Rough figures, taken from calculations and perturbed at random

1. monoclinic Ga2O3 (C2/m), diffusion of interstitial Be, β-phase, q = +2: approximate HSE migration barrier (along [0 1 0]) 0.28 eV
2. HfSiO4 (I41/amd), H migration by the interstitial mechanism, zircon-type, charge -1: approximate r²SCAN migration barrier (in all three dimensions) 0.48 eV